A fitted model's guesses for possibly hypothetical materials

Q: What does ML-r2SCAN+rVV10 give for the SrMoO3(110)/Pb(111) interface (remark: this method failed a lab check)?
A: The interface separation energy is 0.8 J m⁻².

Task: estimate the ML-r2SCAN+rVV10 result for the InTaO4(010)/Ga(010) interface (remark: this method failed a lab check).
Answer: interface separation energy 1.2 J m⁻²

Task: estimate the ML-r2SCAN+rVV10 result for the ZrSiO4(100)/Be(0001) interface (remark: this method failed a lab check).
Answer: interface separation energy 0.8 J m⁻²

Task: estimate the ML-r2SCAN+rVV10 result for Ca(001) on CaO(001) (rock salt structure) (remark: this method failed a lab check).
Answer: interface separation energy 0.5 J m⁻²